Estimates, from a fitted model

# ML-estimated band gap energy [eV]; ML-estimated melting point T_m [kelvin]; ML-estimated Young modulus [GPa]; ML-estimated total thermal conductivity [W/(cm K)]; ML-estimated high-frequency dielectric constant
Nd₀.₃Y₀.₇AsO₄ 5.5 1800 144 0.061 3.34
Cu₃Ge₂O₈ 2.6 1300 107 0.066 4.23
Cu2Se0.16Te1.84Cl2O5 2.2 870 51 0.014 4.37
Zn0.6Cd0.4Se 2.2 1500 60 0.031 6.1
rubidium ytterbium manganese bromide Rb₃Yb₂Mn₄Br₁₃ 2.6 880 20.1 0.0070 3.05
praseodymium scandium selenide PrScSe₃ [No. 33] 1.3 1700 83 0.012 8.2
Cu2Zn0.3Mg0.7SnS4 [I-4] 1.5 1300 70 0.025 6.7
tin lead nitride Sn₀.₉₅Pb₀.₀₅N₂ [No. 205] 1.8 1400 308 0.33 7.6
KZnN 1.3 1100 93 0.067 4.97
SrZnSnSe4 2.1 1200 45.0 0.008 6.0
potassium sulfide KS₂ 2.4 630 20.4 0.013 3.77
Cr2CdSe3.4O0.6 1.3 1500 75 0.025 8.1
europium lutetium sulfide EuLuS₃ 1.6 1800 85 0.019 7.1
lanthanum yttrium vanadium oxide LaYV₂O₈ [No. 141] 3.5 2000 115 0.069 3.90
Al₂B₂Te₃PbO₁₃ 4.0 1200 89 0.016 3.83
BeGa2Se4 [Fd-3m] 2.6 1300 83 0.037 6.7
barium thulium silver oxide BaTmAgO₃ 3.3 1700 104 0.017 4.43
Ba0.88Ca0.12RuO3 0.27 1700 133 0.016 11.6
Cs₅Sb(PSe₃)₄ 2.0 790 16.2 0.0053 4.78
BCl₁.₈I₁.₂ 4.2 240 8.5 0.015 3.24
zinc erbium selenide ZnEr₂Se₄ 1.9 1700 66 0.020 6.1
CsSiB₆ 2.2 2100 238 0.13 6.9
Li₁₀Nb₃O₂₂Sr₂Ta₃ 4.1 1600 155 0.014 3.99
potassium magnesium niobium chloride KMgNbCl₈ 3.2 630 20.9 0.0072 3.18
cesium mercury zinc selenide Cs₂Hg₂.₅Zn₀.₅Se₄ 2.0 980 26.9 0.0031 5.5
cesium gallium zinc telluride CsGaZnTe₃ 1.8 1000 27.2 0.009 5.9
Ti3(PO4)2·8H2O 4.1 590 46.8 0.016 2.85
Mn₄As₂Br₃ 2.2 1000 38.4 0.017 6.0
TlCrGe₂Se₆ 1.1 980 38.2 0.0071 8.2
Mg₂As₀.₆P₁.₄O₇ 6.7 1500 158 0.036 2.67
NaFe₃As₂O₁₀ 2.2 1300 117 0.043 3.89
ruthenium hafnium selenide Ru₀.₂Hf₀.₈Se₂ 0.44 1600 57 0.022 11.4